Machine-learning estimates for known or invented materials (not first-principles results)

ML-r²SCAN gives amorphous Si65La19Ta16 oxide (remark: a learned potential made the glass) a formation energy of -3.07 eV per atom.